Estimated by a model fitted to DFT

formula & theory & remark & result \\
\hline
BaAg5(11-21) grown on tantalum monoboride (010) & estimated r2SCAN+rVV10 & - & separation work 2.76 J/m² \\
Cu3Sn(001) grown on cesium chloride (110) & estimated r2SCAN+rVV10 & this method failed a lab check: work of separation & separation work 0.32 J/m² \\
tantalum diboride (0001) grown on Ir2Si(010) & estimated r2SCAN+rVV10 & - & separation work 5.94 J/m² \\
yttrium dodecaboride (100) grown on cadmium diphosphide (100) & estimated r2SCAN+rVV10 & this method failed a lab check: work of separation & separation work 1.29 J/m² \\
Pm-3m NdCd(111) on Pm-3m ScPt(110) & estimated r2SCAN+rVV10 & - & separation work 2.1 J/m² \\
NbRh3(110) grown on titanium trialuminide (001) & estimated r2SCAN+rVV10 & - & separation work 4.75 J/m² \\
Y3Ge5(011) grown on ZrIr3(100) & estimated r2SCAN+rVV10 & - & separation work 4.59 J/m² \\
potassium(110) deposited on Mg-terminated cubic perovskite-type potassium magnesium fluoride (001) & estimated r2SCAN+rVV10 & this method failed a lab check: a work of adhesion's change between two substrates & ideal work of separation (W_sep) 0.32 J/m² \\
Sn(100) on W2B(101) (CuAl2 structure) & estimated r2SCAN+rVV10 & this method has passed no lab check, and failed one on pairs that react & ideal work of separation (W_sep) 2.92 J/m² \\
PdCoO2(0001) grown on niobium digermanide (10-10) & estimated r2SCAN+rVV10 & - & separation work 4.27 J/m² \\
silver(001) deposited on orthorhombic perovskite-type sodium tantalate (001) & estimated r2SCAN+rVV10 & this method failed a lab check: a work of adhesion's change between two substrates & ideal work of separation (W_sep) 0.65 J/m² \\
ditantalum silicide (112) grown on Ta2Ni(110) & estimated r2SCAN+rVV10 & - & separation work 6.22 J/m² \\
BaNb4O6(001) grown on magnesium sulfide (100) & estimated r2SCAN+rVV10 & this method failed a lab check: work of separation & separation work 0.69 J/m² \\
Ni2In3(10-10) grown on silver indium sulfide (110) & estimated r2SCAN+rVV10 & this method failed a lab check: work of separation & separation work 1.48 J/m² \\
chromium aluminum carbide (10-10) grown on RbLuO2(10-14) & estimated r2SCAN+rVV10 & this method failed a lab check: work of separation & separation work 0.73 J/m² \\
F-43m TiNiSn(100) on Pm-3m SrTiO3(100) & estimated r2SCAN+rVV10 & - & separation work 1.75 J/m² \\
P63/mmc Er(0001) on I4/mcm CoSn2(100) & estimated r2SCAN+rVV10 & - & separation work 2.76 J/m² \\
hexagonal cobalt(0001) grown on LiGa(111) & estimated r2SCAN+rVV10 & - & separation work 2.48 J/m² \\
P213 FeSi(110) on Fddd BaAu2P4(001) & estimated r2SCAN+rVV10 & - & separation work 2.36 J/m² \\
magnesium stannide (110) grown on RuAl2(111) & estimated r2SCAN+rVV10 & - & separation work 1.66 J/m² \\
Pnma IrGe(001) on Fm-3m ZrN(100) & estimated r2SCAN+rVV10 & - & separation work 2.08 J/m² \\
trichromium silicide (110) grown on rubidium iodide (110) & estimated r2SCAN+rVV10 & this method failed a lab check: work of separation & separation work 0.58 J/m² \\
tantalum dioxide (101) grown on VRh3(110) & estimated r2SCAN+rVV10 & - & separation work 3.16 J/m² \\
Mo3Te4(10-11) grown on Nb2B3(010) & estimated r2SCAN+rVV10 & - & separation work 2.29 J/m² \\
Pm-3m HfRu(100) on P63/mmc Ti(0001) & estimated r2SCAN+rVV10 & - & separation work 5.4 J/m² \\
CoGa3(100) grown on AuSn(10-11) & estimated r2SCAN+rVV10 & - & separation work 1.77 J/m² \\
thorium(111) grown on SrGd2O4(100) & estimated r2SCAN+rVV10 & this method failed a lab check: work of separation & separation work 1.38 J/m² \\
niobium(100) grown on zirconium diselenide (0001) & estimated r2SCAN+rVV10 & this method failed a lab check: work of separation & separation work 2.21 J/m² \\
copper(I) sulfide (101) grown on lithium bromide (100) & estimated r2SCAN+rVV10 & - & separation work 0.34 J/m² \\
BaNb4O6(001) grown on scandium oxysulfide (0001) & estimated r2SCAN+rVV10 & this method failed a lab check: work of separation & separation work 1.27 J/m² \\
lithium(111) grown on cesium chloride (100) & estimated r2SCAN+rVV10 & this method failed a lab check: work of separation & separation work 0.41 J/m² \\
cobalt disilicide (111) grown on niobium ditelluride (20-1) & estimated r2SCAN+rVV10 & - & separation work 0.73 J/m² \\